Crystal; Symmetry; System; Method; Remark; Result
Mn4Zn2SiS3O15; P-42m; -; ML-r2SCAN+U; without LO-TO splitting; maximum zone-center phonon frequency (no LO-TO splitting) 1135 1/cm
YCo5/Ge(110) Schottky contact; -; -; ML-r2SCAN; -; interface energy E_int 0.3 J/m2
Ti2Au2N3; R-3m, rhombohedral; -; ML-r2SCAN; -; E_form -1.0 eV atom⁻¹
BaGaGe; P-6m2; Ga and Ge on each other's sites, charge: 0; ML-r2SCAN; -; antisite pair formation energy (nearby sites) 0.2 eV